the Zn0.9375Mg0.0625O/Ga0.4375Al0.5625N heterojunction on Mg0.125Zn0.875O(0001) was studied in ML-HSE06 + spin-orbit coupling (remark: this method failed a lab check), where its barrier height for holes going from Mg0.0625Zn0.9375O to Al0.5625Ga0.4375N equals 0.3 eV.